These calculated values have been blurred a little, so none is exact.

For a hexagonal nickel arsenide (10-10)/cubic cobalt monosilicide (110) stack, approximate r²SCAN+rVV10 gives the work of separation W_sep as 2.06 J m-2.
With the approximate r²SCAN+rVV10 functional, the work of separation W_sep for a rhombohedral zinc metagermanate (0001)/cubic carbon(111) stack works out to about 1.3 J m-2.
The short answer is that the approximate r²SCAN+rVV10 work of separation W_sep for P63/mmc GaSe(0001) on Pm-3m CsPbF3(110) is about 0.6 J m-2.
Approximate r²SCAN+rVV10 | Immm LiC(112) on Immm Sr2PdO3(001) | work of separation W_sep | 0.9 J m-2
Applied to a cubic FeNi3(100)/orthorhombic Sr3GeO(010) stack (remark: this method failed a lab check: work of separation), approximate r²SCAN+rVV10 gives the work of separation W_sep as 1.05 J m-2.
The approximate r²SCAN+rVV10 work of separation W_sep for Pd(111) on Li3PO4(010) (lithiophosphate structure) (remark: this method failed a lab check: a work of adhesion's change between two substrates) is 0.05 J m-2.
The short answer is that the approximate r²SCAN+rVV10 work of separation W_sep for an orthorhombic zirconium disilicide (010)/cubic TiIr3(100) stack is 6.6 J m-2.
For the interface between molybdenum(110) and YLF(112) (remark: this method failed a lab check: a work of adhesion's change between two substrates), the work of separation W_sep at the approximate r²SCAN+rVV10 level of theory is 0.25 J m-2.
We report the approximate r²SCAN+rVV10 work of separation W_sep for P6322 Ni3N(10-11) on R-3m PdCoO2(01-12) as about 2.20 J m-2.
Note that the approximate r²SCAN+rVV10 work of separation W_sep for P-421c Pd4S(001) on I4/mmm VNi3(001) is 4.4 J m-2.
The table lists the approximate r²SCAN+rVV10 work of separation W_sep for an orthorhombic iron carbide (110)/rhombohedral KNdS2(10-14) stack (remark: this method failed a lab check: work of separation) as about 1.43 J m-2.
[approximate r²SCAN+rVV10] The work of separation W_sep for a hexagonal niobium nitride (10-10)/hexagonal SrAg5(10-10) stack is 2.1 J m-2.
The approximate r²SCAN+rVV10 number for the work of separation W_sep of a tetragonal copper aluminum diselenide (110)/rhombohedral indium monoselenide (0001) stack is 0.44 J m-2.
Modelling the interface between ruthenium(0001) and lanthanum scandate (100) (remark: this method failed a lab check: a work of adhesion's change between two substrates) with approximate r²SCAN+rVV10, one finds that the work of separation W_sep is 2.17 J m-2.
If approximate r²SCAN+rVV10 is used for a tetragonal ruthenium dioxide (100)/cubic dysprosium oxide (110) stack (remark: this method failed a lab check: work of separation), the resulting work of separation W_sep is 1.3 J m-2.
